Surrogate-model predictions

Pt(111) on RuO2(101) (rutile structure); surrogate r²SCAN+rVV10 (remark: this method has passed no lab check, and failed one on pairs that react); separation work 1.89 J m⁻²
silver oxide (110) [Pn-3m] with a silica(01-11) [P3221] overlayer; surrogate r²SCAN+rVV10; ideal work of separation (W_sep) 1.04 J m⁻²